Estimated by a model fitted to DFT

m-HfO2, Li_Hf-N_i pair by ML-predicted HSE06 → pair binding energy at total charge +3 2.54 eV
4H-SiC (P63mc), substitutional Ge on the C site in the first coordination shell of an extra C atom between lattice sites by ML-HSE06 → binding energy of the pair in charge state +3 0.92 eV